Estimated by a model fitted to DFT

With ML-estimated hybrid DFT (HSE06), we obtain for the Al_i–Cl_N complex in AlN (aluminum nitride) (remark: shallow levels aren't counted) a charge-state transition level (3+/+) referenced to the VBM of 3.49 eV.